Machine-learning estimates, not calculations

Q: What does ML-predicted r2SCAN give for the +1 state of the Cr_Si-V_Si pair in SiC (P63mc) (4H)?
A: The rate-limiting migration barrier is 5.24 eV.

Q: What does ML-predicted HSE06 give for an extra, interstitial Ni atom beside a vacancy on the O site in β-Ga2O3 (remark: shallow levels aren't counted)?
A: The (+2/+1) level measured from the valence band maximum is 2.63 eV.

Task: estimate the estimated HSE06 result for a complex of antimony in place of one aluminum atom and a lithium interstitial in α-Al2O3 (R-3c).
Answer: binding energy of the +1 complex 0.31 eV

Task: estimate the estimated HSE06 result for Be substituting for Hf with Y on the Hf sublattice as its nearest neighbour in HfZrO4 (Pc) (an ordered alloy) (remark: shallow levels aren't counted).
Answer: position of the -1/-3 level above the VBM 1.8 eV

Task: estimate the ML-HSE06 result for substitutional Nb on the Y sublattice diffusing with a Y vacancy, q = -1 in bixbyite Y2O3.
Answer: energy barrier for diffusion (excluding formation) 3.3 eV

Q: What does ML-predicted r2SCAN give for C_N bound to a nearest-neighbour N vacancy in the 0 charge state in β-Si3N4?
A: The migration barrier is 5.12 eV.

Task: estimate the estimated HSE06 result for a complex of K substituting for Ga and Sn in place of one Ga atom in α-GaN.
Answer: complex binding energy, K_Ga(+1) + Sn_Ga(+1) → K_Ga–Sn_Ga(+2) -0.12 eV

Q: What does ML-HSE06 give for C on N's site next to interstitial Cl in zinc-blende BN?
A: The binding energy in the neutral charge state is 4.88 eV.

Q: What does estimated HSE06 give for the Ge-on-Ga substitution directly beside Sr substituting for Ga in zinc-blende GaP (F-43m) (remark: shallow levels aren't counted)?
A: The transition level for +1/0 relative to the VBM is 0.02 eV.

Q: What does ML-estimated HSE06 give for a nearest-neighbor pair of a Zr atom occupying a Si site and B on the Si site in orthorhombic Si2N2O?
A: The complex binding energy, B_Si(-1) + Zr_Si(0) → B_Si–Zr_Si(-1) is 0.37 eV.

Q: What does estimated HSE06 give for a complex of Be substituting for Al and In on the Al site in wurtzite AlN (remark: shallow levels aren't counted)?
A: The 0/-1 level, VBM-referenced is 1.03 eV.

Task: estimate the ML-estimated r2SCAN result for interstitial nitrogen diffusion in ZnTe (F-43m) (zinc-blende, charge +1).
Answer: migration barrier 0.78 eV

Q: What does ML-HSE06 give for the Br interstitial with charge +1 in CaF2 (fluorite-type)?
A: The rate-limiting migration barrier is 1.16 eV.

Task: estimate the ML-predicted HSE06 hybrid DFT result for a fluorine substitutional on arsenic neighboring vanadium at an interstitial site in GaAs.
Answer: binding energy (positive if they attract) (F_As(0) + vanadium_i(+1) → F_As–vanadium_i(+1)) 1.1 eV

Q: What does ML-HSE06 give for phosphorus in place of one indium atom next to an Y_Ga substitution in InGaZnO4 (P2/m) (an ordered alloy) (remark: shallow levels aren't counted)?
A: The ε(+2/0) − E_V is 2.76 eV.

Q: What does estimated HSE06 give for selenium substituting for silicon next to a potassium atom at an interstitial site in Si-I?
A: The neutral binding energy is 0.56 eV.

Task: estimate the surrogate r2SCAN result for Cu substituting N and migrating via a N vacancy in TaN (WC-type).
Answer: kinetic barrier to long-range diffusion 4.69 eV

Task: estimate the estimated HSE06 result for Lu substituting for Hf and a single Sn atom replacing Hf side by side in monoclinic HfO2 (P21/c) (remark: shallow levels aren't counted).
Answer: position of the 0/-1 level above the VBM 0.58 eV

Task: estimate the ML-predicted HSE06 result for Ga on P's site next to Ti on In's site in zinc-blende InP (remark: shallow levels aren't counted).
Answer: transition level above valence band (+1/0) 0.52 eV

Task: estimate the surrogate HSE06 result for interstitial Cl next to interstitial Na in In0.5Ga0.5As, with In and Ga in alternate (001) planes (the real alloy is mostly random) (remark: shallow levels aren't counted).
Answer: transition level for +2/0 relative to the VBM 0.15 eV

Task: estimate the ML-HSE06 result for the Nb_W-Sc_W pair in 2H-WSe2 (P63/mmc) (remark: shallow levels aren't counted).
Answer: energy of the -1/-2 transition above the valence band top 0.78 eV

Task: estimate the ML-predicted HSE06 result for an O interstitial beside Mg replacing a Si atom in zinc-blende SiGe (an ordered alloy).
Answer: energy gain upon Mg_Si(0) + O_i(0) → Mg_Si–O_i(0) 0.71 eV

Task: estimate the ML-predicted HSE result for a complex of interstitial vanadium and substitutional arsenic on the silicon site in alpha-quartz SiO2.
Answer: complex binding energy for (As_Si-vanadium_i)^- from As_Si^- + vanadium_i^0 (energy released on pairing) 1.41 eV

Task: estimate the ML-predicted HSE06 result for a complex of a S_O substitution and Y on the Zr site in monoclinic ZrO2 (P21/c) (remark: shallow levels aren't counted).
Answer: +3/+1 level relative to the VBM 1.62 eV

Task: estimate the ML-HSE06 result for substitutional Ag on the In site paired with Al occupying one In site at nearest-neighbour distance in bixbyite In2O3.
Answer: binding energy (positive if they attract) (Fermi level at the conduction band's bottom) 0.08 eV

Task: estimate the surrogate HSE06 result for Ni on Sc's site next to interstitial Mn in cubic Sc2O3 (remark: shallow levels aren't counted).
Answer: 0/-1 thermodynamic level below the CBM 1.57 eV

Task: estimate the surrogate HSE06 result for one Li atom in place of a host Be atom next to Mo on the Be sublattice in wurtzite BeO (P63mc).
Answer: binding energy of the +1 complex 1.29 eV

Q: What does ML-estimated HSE06 give for substitutional Te on the C site and the S_C substitutional defect on neighbouring sites in diamond?
A: The binding energy (positive if they attract) (S_C(+1) + Te_C(0) → S_C–Te_C(+1)) is 1.96 eV.

Task: estimate the ML-predicted HSE06 result for an extra, interstitial sodium atom beside interstitial chlorine in cubic BAs (remark: shallow levels aren't counted).
Answer: transition level for +1/0 relative to the VBM 0.65 eV

Q: What does ML-HSE06 give for Ge substituting for Ti directly beside C occupying one Ti site in rutile TiO2?
A: The charge-conserving binding energy for C_Ti(0) + Ge_Ti(0) → C_Ti–Ge_Ti(0) is 0.14 eV.

Q: What does ML-estimated r2SCAN give for germanium migration by the interstitial mechanism in ZnS (F-43m) (zinc-blende, charge +2)?
A: The hopping barrier for long-range diffusion is 0.89 eV.

Q: What does estimated r2SCAN give for migration of interstitial Ti in SnO (P4/nmm) (tetragonal, charge +2)?
A: The energy barrier for diffusion (excluding formation) is 0.97 eV.